NaLaTe2 (space group P21/m) by ML-DFT-HSE06 → estimated band gap E_g 1.98 eV
SiO2/HfO2 (amorphous, oxide dipole layer with Ta/Zr = 50/50, Ta + Zr dose: 10.9×10¹⁴ atoms/cm²) by ML-DFT-r2SCAN (remark: a learned potential made the glass; this method failed a lab check; the HfO2 is largely crystalline) → ΔVt -0.115 V
tetragonal Cu2HgGeS4(110) on top of tetragonal Si3Ge(110) [diamond structure (100)] by ML-r2SCAN+rVV10 (remark: this method failed a lab check) → work of separation per unit area 1.66 J m-2
Ta2Zn4O9 (space group Pbcn), temperature: 300 by ML-DFT-r2SCAN → average LTC at 300 K excluding isotope scattering, from r2SCAN Boltzmann transport calculations 2.09 W/mK
ZnSr2TeO6 (space group Fm-3m) by ML-DFT-r2SCAN → orientation-averaged linear expansion coefficient α(300 K) 11.9 ×10⁻⁶ K⁻¹
Ag(110) contact to 1L-WS2 by ML-r2SCAN+rVV10 → work of adhesion W_adh for rigid separation 0.70 J m-2
Ru(10-11) contact to 1L-α-In2Se3 (octahedral In down) by ML-r2SCAN+rVV10 → work of adhesion W_adh for rigid separation 3.69 J m-2
(101) Al4Cu3Si4 surface (space group Ibam) by ML-DFT-r2SCAN → surface formation energy 0.92 J m-2